Estimated by a model fitted to DFT

estimated r²SCAN+rVV10 predicts that Pm-3m ZrIr3(100) on Pnma SrSnO3(010) (remark: this method failed a lab check: work of separation) has a work of separation W_sep of 3.51 J m⁻².
estimated r²SCAN+rVV10 predicts that rhombohedral MnTiO3(01-12) deposited on cubic Cu3NbS4(110) has a work of separation W_sep of 0.74 J m⁻².
estimated r²SCAN+rVV10 predicts that cubic CoSi(111) deposited on orthorhombic BaCO3(001) (remark: this method failed a lab check: work of separation) has a work of separation W_sep of 0.58 J m⁻².
estimated r²SCAN+rVV10 gives D88 Ti5Si3(10-10) deposited on TaN(10-11) (P-62m) a work of separation W_sep of 3.97 J m⁻².
estimated r²SCAN+rVV10 predicts that R-3m As(0001) on P42/nmc HgI2(001) (remark: this method failed a lab check: work of separation) has a work of separation W_sep of 0.23 J m⁻².
estimated r²SCAN+rVV10 gives orthorhombic PdGe(111) deposited on cubic NiAl(110) a work of separation W_sep of 2.35 J m⁻².
estimated r²SCAN+rVV10 gives hexagonal Zr5Ge3(0001) deposited on tetragonal Pt2Si(101) a work of separation W_sep of 3.41 J m⁻².
estimated r²SCAN+rVV10 predicts that monoclinic Pt6Si5(001) deposited on hexagonal SrIn2P2(0001) (remark: this method failed a lab check: work of separation) has a work of separation W_sep of 2.38 J m⁻².
estimated r²SCAN+rVV10 gives monoclinic LaTaO4(001) deposited on cubic La2Hf2O7(110) a work of separation W_sep of 1.23 J m⁻².
estimated r²SCAN+rVV10 gives β-Co(100) deposited on cubic BN(100) (remark: this method failed a lab check: work of separation) a work of separation W_sep of 3.96 J m⁻².
estimated r²SCAN+rVV10 gives C2/m Nb6C5(11-1) on I4/mcm BaTe2(101) (remark: this method failed a lab check: work of separation) a work of separation W_sep of 2.36 J m⁻².
estimated r²SCAN+rVV10 predicts that rhombohedral NiS(10-11) deposited on tetragonal Bi2O2Se(103) (remark: this method failed a lab check: work of separation) has a work of separation W_sep of 0.67 J m⁻².
estimated r²SCAN+rVV10 predicts that hexagonal Mg(10-11) deposited on cubic HfRu(110) has a work of separation W_sep of 2.67 J m⁻².
estimated r²SCAN+rVV10 predicts that tetragonal TiAlN2(110) [rock salt (100)] deposited on orthorhombic PdP2O6(010) (remark: this method failed a lab check: work of separation) has a work of separation W_sep of 1.89 J m⁻².
estimated r²SCAN+rVV10 predicts that tetragonal TiGa3(001) deposited on hexagonal Hf(10-10) has a work of separation W_sep of 3.66 J m⁻².
estimated r²SCAN+rVV10 gives TiAl(101) on PbWO4(101) (scheelite structure) (remark: this method failed a lab check: a work of adhesion's change between two substrates) a work of separation W_sep of 0.93 J m⁻².
estimated r²SCAN+rVV10 predicts that rhombohedral NaLuS2(10-14) deposited on tetragonal PbTiO3(100) has a work of separation W_sep of 1.62 J m⁻².
estimated r²SCAN+rVV10 predicts that tetragonal Ta4N5(001) deposited on tetragonal AuI(001) (remark: this method failed a lab check: work of separation) has a work of separation W_sep of 0.69 J m⁻².
estimated r²SCAN+rVV10 predicts that hcp Er(0001) deposited on hexagonal ScB2(10-11) has a work of separation W_sep of 2.93 J m⁻².
estimated r²SCAN+rVV10 gives trigonal MgI2(0001) deposited on orthorhombic Gd3GaO6(110) a work of separation W_sep of 0.24 J m⁻².
estimated r²SCAN+rVV10 gives perovskite Ti3AlN(100) deposited on cubic TmMg(100) a work of separation W_sep of 2.53 J m⁻².
estimated r²SCAN+rVV10 predicts that hexagonal Ti2InN(10-10) deposited on TaN(10-10) (P-6m2) has a work of separation W_sep of 2.11 J m⁻².
estimated r²SCAN+rVV10 gives CsCl-type TbMg(110) deposited on tetragonal Cu2ZnGeS4(001) (remark: this method failed a lab check: work of separation) a work of separation W_sep of 2.5 J m⁻².
estimated r²SCAN+rVV10 gives bct In(110) deposited on cubic ZrC(100) a work of separation W_sep of 1.62 J m⁻².